These calculated values have been blurred a little, so none is exact

SiC (No. 186), Cl_i diffusion, 4H, 1- charge state / approximate r2SCAN / migration barrier in the (0 0 1) plane: 1.28 eV
beta-Ga2O3 (No. 12), Zn_Ga–F_O pair / approximate HSE06 / E_bind ((F_O-Zn_Ga)^0 from F_O^+ + Zn_Ga^-, positive means attraction): 0.81 eV
zinc-blende GaAs, Si_Ga–O_As pair / approximate HSE06 (remark: O_As–Si_Ga(-2) has rearranged away from the named sites) / ε(0/2-) − Ev: 1.15 eV
wurtzite GaN, F_i–Cd_Ga pair / approximate HSE06 (remark: Cd_Ga–F_i can rearrange into a lower defect) / acceptor ionization energy (0/-): 1 eV
w-AlN, Hf_Al–B_Al pair / approximate HSE06 / E_bind (neutral defects, positive means attraction): 0.46 eV
monoclinic HfO2 (P21/c), Mg on Hf's site next to Si on Hf's site / approximate HSE06 (remark: some electrons of Mg_Hf–Si_Hf(-3) may be the host's own) / ε(2-/3-) − Ev: 5.18 eV
α-quartz SiO2 (P3221), Sn on Si's site next to Zr on Si's site / approximate HSE06 / E_bind ((Sn_Si-Zr_Si)^0 from Sn_Si^0 + Zr_Si^0, positive means attraction): -0.06 eV
sinoite (Si2N2O), F_O–F_O pair / approximate HSE06 / E_bind (p-type limit, EF = Ev, positive means attraction): -0.15 eV
hexagonal La2O3 (No. 164), Zr_La–F_O pair / approximate HSE06 / E_bind ((F_O-Zr_La)^2+ from F_O^+ + Zr_La^+, positive means attraction): 0.09 eV
bixbyite In2O3 (Ia-3), Mg on In's site next to N on O's site / approximate HSE06 / E_bind ((Mg_In-N_O)^2+ from Mg_In^- + N_O^3+, positive means attraction): 2.49 eV
hafnon (HfSiO4), Y_Hf–La_Hf pair / approximate HSE06 (remark: a lower state of La_Hf–Y_Hf(+1) may be missing) / E_bind ((La_Hf-Y_Hf)^+ from La_Hf^+ + Y_Hf^0, positive means attraction): 0.36 eV
SnO2 (No. 136), As_i diffusion, rutile, 5+ charge state / approximate r2SCAN / [0 0 1] migration barrier: 1.18 eV
SiGe (F-43m), La migration by the interstitial mechanism, ordered zinc-blende, charge +3 / approximate r2SCAN (remark: In r2SCAN, at the highest saddle, a mostly empty level lies below the host's valence edge, so the defect may not quite hold this charge there; At the highest saddle the closed shell isn't the lowest electronic state) / Em (3D): 1.32 eV
c-Si, Cl_i–S_Si pair / approximate HSE06 / E_bind ((S_Si-Cl_i)^0 from S_Si^0 + Cl_i^0, positive means attraction): 2.05 eV
periclase (MgO), H_i–B_Mg pair / approximate HSE06 / E_bind ((B_Mg-H_i)^0 from B_Mg^+ + H_i^-, positive means attraction): 4.36 eV
CuAu-type In0.5Ga0.5As, S_As–S_As pair, an ordered alloy / approximate HSE06 / E_bind ((S_As-S_As)^2+ from S_As^+ + S_As^+, positive means attraction): -0.39 eV
alpha-quartz GeO2, v_O–N_O pair / approximate HSE06 (remark: N_O–v_O(-1) has rearranged away from the named sites) / E_bind ((N_O-v_O)^- from N_O^- + v_O^0, positive means attraction): 0.92 eV
alpha-Al2O3 (No. 167), Zn_Al–N_O pair / approximate HSE06 (remark: N_O–Zn_Al(+4) may not be converged) / E_bind ((N_O-Zn_Al)^4+ from N_O^3+ + Zn_Al^+, positive means attraction): 1.67 eV
rhombohedral perovskite LaAlO3, H_i–v_La pair / approximate HSE06 (remark: the host may rearrange around v_La–H_i(+1); the host may rearrange around v_La–H_i(0)) / ε(+/0) − Ev: 0.16 eV
ordered Hf0.5Zr0.5O2 (No. 7), Ti_Hf–Mg_Hf pair, an ordered alloy / approximate HSE06 / E_bind ((Mg_Hf-Ti_Hf)^2- from Mg_Hf^2- + Ti_Hf^0, positive means attraction): 0.58 eV
wurtzite ZnO (P63mc), Al on Zn's site next to In on Zn's site / approximate HSE06 / E_bind (n-type limit, EF = Ec, positive means attraction): -0.1 eV
InGaZnO4 (P2/m), Li on Zn's site next to W on In's site, an ordered alloy / approximate HSE06 (remark: W_In(+3) may not be converged) / E_bind ((Li_Zn-W_In)^2+ from Li_Zn^- + W_In^3+, positive means attraction): 0.91 eV
GaP (No. 216), Sb_i diffusion, zinc-blende, 1- charge state / approximate HSE06 / Em (3D): 1.81 eV
TiO2 (No. 141), Pt_i diffusion, anatase, 2+ charge state / approximate HSE06 / Em (3D): 1.9 eV